# Output of a DFT surrogate

ML-r2SCAN+D3 gives amorphous Ge62Ga5Sb3S30 (remark: a learned potential made the glass) a predicted gap without tail states of 1.34 eV.